{"compound": "In0.8125Al0.1875As0.8125Sb0.1875/GaP1−xSbx (x = 0.75) heterojunction on GaSb(001)", "method": "ML-HSE06 + spin-orbit coupling", "remark": "this method failed a lab check", "valence band discontinuity ΔEv (positive if higher in the first layer) [eV]": -0.43}
{"compound": "triclinic CdMo2(P2O7)2", "space_group": "P-1", "system": "T/K = 300", "method": "ML-r²SCAN+U", "κ_lat without phonon-isotope scattering [W m-1 K-1]": 1.39}
{"compound": "K6ScAg3AsPt", "space_group": "I4/mmm", "method": "ML-r²SCAN+rVV10", "predicted band-gap energy [eV]": 0.00}
{"compound": "a-SiO2/a-HfO2 interface with Mg–Be oxide interlayer (cation ratio 75:25)", "method": "ML-r2SCAN", "remark": "a learned potential made the glass; this method failed a lab check; the HfO2 is largely crystalline", "Vt shift [V]": -0.259}
{"compound": "monoclinic FeCu2GeTe2Se2", "space_group": "P2_1", "method": "ML-r²SCAN and r²SCAN+rVV10", "static dielectric constant κ": 15.1}
{"compound": "amorphous Bi–Ba–Se (38 at.% Bi, 20 at.% Ba and 42 at.% Se)", "method": "ML-r²SCAN+rVV10", "remark": "a learned potential made the glass", "volumetric mass density [g/cm³]": 6.37}
{"compound": "crystalline Tb3RhN4 on amorphous Al2O3", "method": "ML-r2SCAN", "remark": "a learned potential made the glass; this method failed a lab check", "eWF [eV]": 3.82}
{"compound": "amorphous Al–Te–Se (31 at.% Al, 39 at.% Te and 30 at.% Se)", "method": "ML-r²SCAN+rVV10", "remark": "a learned potential made the glass", "modulus of elasticity [GPa]": 25.6}
{"compound": "amorphous Al-Si-B-Y-O-N (cation ratio Al:Si:B:Y = 52:26:15:7, N/(N+O) = 0.5)", "method": "ML-r²SCAN+rVV10", "remark": "a learned potential made the glass", "energy of formation [eV atom⁻¹]": -2.12}
{"compound": "trigonal magnesium tantalum nitride (MgTa2N4)", "space_group": "P-3m1", "system": "(01-12) slab", "method": "ML-r²SCAN+rVV10", "ionization energy [eV]": 4.98}
{"compound": "tetragonal strontium tungsten oxide (SrWO4)", "space_group": "I4_1/a", "system": "interstitial W", "method": "ML-r²SCAN with HSE06 band edges", "remark": "further charges may be stable", "(+1/0) level relative to the valence band maximum [eV]": 4.11}
{"compound": "crystalline TaZrC2/HfSiO4", "method": "ML-r2SCAN", "remark": "a learned potential made the glass; this method failed a lab check", "eWF [eV]": 4.19}